ML estimates for known or invented materials (not simulated directly):

Crystal, Space group, Case, Theory, Remark, Result
PtSn2/SiGe(110) Schottky contact, -, -, ML-r²SCAN, -, interface energy 0.69 J/m²
amorphous SiO2/HfO2 interface modified by an oxide layer of 50 at.% Ba and 50 at.% Ho on a cation basis, -, -, ML-r²SCAN, a learned potential made the glass; this method failed a lab check; the HfO2 is largely crystalline, threshold shift -0.921 V
monolayer BiOI on Ag(100), -, -, ML-r²SCAN+rVV10, -, unrelaxed work of separation 0.50 J/m²
Bi1 Cu3 Se4 (001) surface, I-42m, -, ML-r²SCAN, -, work function 5.37 eV
Al3 Cu1 P2 Se2, P-4m2, "Si substitutional on P, under the most favorable growth conditions for the defect", ML-r²SCAN with HSE06 band edges, further charges may be stable, formation energy with Fermi level in mid gap 0.96 eV
Te32Se26Ge24Sb18 glass, -, -, ML-r²SCAN with HSE06's shift, a learned potential made the glass; this method failed a lab check, estimated Tauc gap 0.80 eV
Al1 Li4 O6 Ru1, Fdd2, -, ML-PBEsol+U, -, electronic permittivity 5.67
Pr2O2Se(0001) [P-3m1]/MgCl2(0001) [P-3m1] heterojunction, -, -, ML-r²SCAN+rVV10 with HSE06 band edges, 4f levels left out, valence offset (film less substrate) 4.53 eV